In(101) on a BiOCl(001) substrate by ML-r2SCAN+rVV10 (remark: this method failed a lab check) => work of separation W_sep 0.30 J m⁻²
a-TaBLaAlOx (Ta:B:La:Al = 55:24:14:7) by ML-r2SCAN+rVV10 (remark: a learned potential made the glass) => density (d) 6.28 g/cm³